Calculated results with some random noise added

approximate hybrid DFT (HSE06) run on YOF (R-3m), Pt migration by the interstitial mechanism, rhombohedral, charge 0 finished: 2D migration barrier in the (0 0 1) plane = 1.26 eV
approximate hybrid DFT (HSE06) run on cubic InP (F-43m), Zn-Be pair (Zn_In–Be_In) (remark: the host may rearrange around Be_In–Zn_In(0)) finished: transition level ε(0/2-) measured from the VBM = 0.73 eV
approximate DFT (r2SCAN) run on zinc-blende CdTe (F-43m), Li interstitial migration, +1 charge state finished: Em (3D) = 0.45 eV
approximate hybrid DFT (HSE06) run on h-BN (P6_3/mmc), H-vacancy pair (H_i–V_N) finished: binding energy (Fermi energy at mid-gap, positive means attraction) = 3.19 eV
approximate hybrid DFT (HSE06) run on m-HfO2, Sr-Sn pair (Sr_Hf–Sn_Hf) (remark: the host may rearrange around Sn_Hf–Sr_Hf(+1); a lower state of Sn_Hf–Sr_Hf(+1) may be missing; the host may rearrange around Sr_Hf(+2)) finished: binding energy (Fermi level at the host's own trapped hole's level, positive means attraction) = -0.28 eV
approximate hybrid DFT (HSE06) run on 3C-SiC, vacancy-B pair (V_Si–B_Si) (remark: B_Si–v_Si(0) can rearrange into a lower defect; B_Si–v_Si can rearrange into a lower defect; v_Si can rearrange into a lower defect) finished: binding energy (neutral pair from neutral constituents, positive means attraction) = 1.21 eV
approximate DFT (r2SCAN) run on fluorite-type CoSi2 (Fm-3m), C interstitial migration (remark: The final single points moved r2SCAN's barrier by -0.31 eV, so it depends on the k-points, or on which electronic state a run finds; In r2SCAN a form with the displaced host atom further from the guest, or the host further rearranged, lies up to 0.5 eV below the lowest compact form) finished: migration energy barrier E_mig (for transport at least along [0 1 1]) = 1.48 eV
approximate hybrid DFT (HSE06) run on wurtzite GaN (P6_3mc), F-Be pair (F_N–Be_Ga) finished: transition level ε(+/-) measured from the VBM = 3.03 eV
approximate hybrid DFT (HSE06) run on zinc-blende GaAs (F-43m), Cu on Ga's site next to Sn on Ga's site (remark: at or just beyond a band edge in HSE06) finished: transition level ε(+/0) measured from the VBM = 0.26 eV
approximate hybrid DFT (HSE06) run on CuAu-I ordered InGaAs2 (P-4m2), Si-S pair (Si_Ga–S_As), an ordered alloy finished: binding energy (Fermi energy at the valence band edge, positive means attraction) = -0.39 eV
approximate hybrid DFT (HSE06) run on tetragonal SrTiO3 (I4/mcm), vacancy-Al pair (V_O–Al_Ti) (remark: sensitive to the host's soft mode; the perfect host can distort, which the reference lacks) finished: binding energy (neutral pair from neutral constituents, positive means attraction) = 2.79 eV
approximate hybrid DFT (HSE06) run on zinc-blende ZnSe (F-43m), Au interstitial migration, +1 charge state finished: Em (3D) = 0.41 eV
approximate hybrid DFT (HSE06) run on InGaZnO4 (P2/m), vacancy-W pair (V_Zn–W_In), an ordered alloy finished: transition level ε(+/0) measured from the VBM = 2.78 eV
approximate hybrid DFT (HSE06) run on alpha-Al2O3, N-C pair (N_O–C_O) finished: transition level ε(-/2-) measured from the VBM = 5.26 eV
approximate DFT (r2SCAN) run on zinc-blende AlAs (F-43m), O interstitial migration, -2 charge state finished: Em (3D) = 2.9 eV
approximate hybrid DFT (HSE06) run on zinc-blende GaP, H-N pair (H_i–N_P) finished: binding energy (N_P⁰ + H_i⁻ → (N_P-H_i)⁻, positive means attraction) = 0.64 eV
approximate DFT (r2SCAN) run on tetragonal SnO (P4/nmm), N interstitial migration, -1 charge state (remark: In r2SCAN a form with the displaced host atom further from the guest, or the host further rearranged, lies up to 0.5 eV below the lowest compact form) finished: 2D migration barrier in the (0 0 1) plane = 1.78 eV
approximate hybrid DFT (HSE06) run on monoclinic Ga2O3, Sn-Ca pair (Sn_Ga–Ca_Ga) finished: transition level ε(+/0) measured from the VBM = 0.52 eV
approximate hybrid DFT (HSE06) run on molybdenite (MoS2) (P6_3/mmc), F-F pair (F_S–F_S) finished: transition level ε(+/0) measured down from the CBM = 0.92 eV
approximate hybrid DFT (HSE06) run on diamond cubic Si (Fd-3m), H-Sb pair (H_i–Sb_Si) finished: binding energy (Sb_Si⁺ + H_i⁻ → (Sb_Si-H_i)⁰, positive means attraction) = 1.24 eV
approximate hybrid DFT (HSE06) run on cubic Y2O3 (Ia-3), N-Al pair (N_O–Al_Y) finished: transition level ε(3+/2+) measured down from the CBM = 4.49 eV
approximate hybrid DFT (HSE06) run on HfZrO4 (Pc), Y-Ta pair (Y_Zr–Ta_Hf), an ordered alloy finished: binding energy (Ta_Hf⁰ + Y_Zr⁻ → (Ta_Hf-Y_Zr)⁻, positive means attraction) = 0.28 eV
approximate hybrid DFT (HSE06) run on zinc-blende BAs (F-43m), Ta interstitial migration, neutral, unpaired electrons: 1 finished: Em (3D) = 3.52 eV
approximate hybrid DFT (HSE06) run on baddeleyite (ZrO2), O-Ti pair (O_i–Ti_Zr) finished: transition level ε(2+/+) measured down from the CBM = 3.84 eV
approximate hybrid DFT (HSE06) run on zinc-blende SiGe (F-43m), F-As pair (F_i–As_Si), an ordered alloy (remark: As_Si–F_i(+2) can rearrange into a lower defect; F_i(+1) can rearrange into a lower defect; F_i can rearrange into a lower defect) finished: binding energy (Fermi energy at the valence band edge, positive means attraction) = -0.68 eV
approximate hybrid DFT (HSE06) run on rhombohedral perovskite LaAlO3, oxygen–aluminum divacancy (V_O–V_Al) (remark: the host may rearrange around v_Al–v_O(+3); the host may rearrange around v_Al(+1)) finished: binding energy (V_Al⁺ + V_O²⁺ → (V_Al-V_O)³⁺, positive means attraction) = 1.22 eV
approximate hybrid DFT (HSE06) run on garnet Y3Al5O12 (Ia-3d), Ta interstitial migration, +5 charge state (remark: In r2SCAN a form with the displaced host atom further from the guest, or the host further rearranged, lies up to 0.5 eV below the lowest compact form) finished: Em (3D) = 2.19 eV
approximate hybrid DFT (HSE06) run on 2H-AlN, Si-S pair (Si_Al–S_N) finished: binding energy (S_N⁰ + Si_Al⁺ → (S_N-Si_Al)⁺, positive means attraction) = 0.41 eV
approximate hybrid DFT (HSE06) run on α-quartz SiO2 (P3221), C on Si's site next to interstitial F (remark: C_Si–F_i(0) can rearrange into a lower defect; C_Si–F_i can rearrange into a lower defect; F_i can rearrange into a lower defect) finished: binding energy (C_Si⁰ + F_i⁰ → (C_Si-F_i)⁰, positive means attraction) = 0.98 eV
approximate hybrid DFT (HSE06) run on beta-Si3N4, P-P pair (P_Si–P_Si) (remark: P_Si–P_Si(-6) may not be converged; some electrons of P_Si–P_Si(-6) may be the host's own; some electrons of P_Si(-3) may be the host's own) finished: binding energy (Fermi energy at the conduction band edge, positive means attraction) = -1.95 eV
approximate hybrid DFT (HSE06) run on rock-salt MgO, H-Ga pair (H_i–Ga_Mg) finished: binding energy (neutral pair from neutral constituents, positive means attraction) = 3.47 eV
approximate hybrid DFT (HSE06) run on zinc-blende GaSb (F-43m), Ga-Ga pair (Ga_Sb–Ga_Sb) (remark: Ga_Sb(0) may not be converged) finished: binding energy (Fermi energy at the valence band edge, positive means attraction) = 0.23 eV